Machine-learning estimates, not calculations

When interstitial H and Se on the C sublattice on neighbouring sites in 4H-SiC is calculated with surrogate HSE06, the neutral binding energy is 2.39 eV.

When substitutional Nb on the Zr site directly beside a single Li atom replacing Zr in monoclinic ZrO2 is calculated with estimated HSE06, the binding energy (positive if they attract) (Li_Zr(+1) + Nb_Zr(+1) → Li_Zr–Nb_Zr(+2)) is 0.06 eV.

We ran ML-predicted r2SCAN on the -1 state of B atom at an interstitial site in β-Ga2O3 and found that its activation energy for migration is 1.61 eV.

When a complex of Au replacing a Si atom and Pd at a Si site in Si-I is calculated with surrogate HSE06 (remark: shallow levels aren't counted), the location of ε(0/-1) above the valence band edge is 0.6 eV.

When a substitutional vanadium impurity complexed with the Cu interstitial in cubic diamond (C) is calculated with ML-hybrid DFT (HSE06), the pair binding energy for neutral defects (positive = bound) is 2.35 eV.

When an extra Fe atom between lattice sites and an empty Ga lattice site on neighbouring sites in InGaZnO4 in P2/m (an ordered alloy) is calculated with surrogate HSE06, the energy lowering upon pairing, v_Ga(0) + Fe_i(+3) → v_Ga–Fe_i(+3) is 3.06 eV.

When Fe substituting for Al with the Be-on-Al substitution as its nearest neighbour in α-Al2O3 in R-3c is calculated with surrogate HSE06, the defect-pair binding energy for Be_Al(-1) + Fe_Al(-2) → Be_Al–Fe_Al(-3) is -0.73 eV.

When the C_Si-Re_Si pair in α-quartz SiO2 in P3221 is calculated with ML-HSE06, the energy released by the reaction C_Si(0) + Re_Si(+1) → C_Si–Re_Si(+1) is 0.74 eV.

When zirconium on the zinc site next to interstitial zinc in wurtzite ZnO is calculated with surrogate HSE06, the binding energy of the +2 complex is -0.63 eV.

When the +1 state of P_O bound to a nearest-neighbour O vacancy in polar orthorhombic HfO2 is calculated with ML-r2SCAN, the diffusion barrier is 1.68 eV.

When a vacancy of N next to interstitial Na in wurtzite AlN in P63mc is calculated with estimated HSE06, the binding energy at E_F = mid-gap is -0.15 eV.

We ran ML-predicted HSE06 on a complex of Sn on the Ga site and a Cr_i interstitial in wurtzite GaN in P63mc (remark: shallow levels aren't counted) and found that its ε(+2/+1) referenced to the valence band edge is 2.13 eV.

We ran ML-estimated HSE06 on Si occupying one W site paired with In at a site normally held by W at nearest-neighbour distance in bulk 2H-WS2 (remark: shallow levels aren't counted) and found that its ε(-1/-2) above the valence band maximum is 0.52 eV.